ML estimates for materials that may not exist (not simulated directly).

[ML-r2SCAN meta-GGA] Li9Y2Sc3Ag4F28 (P-3m1) (remark: without LO-TO splitting): top optical phonon = 588 cm⁻¹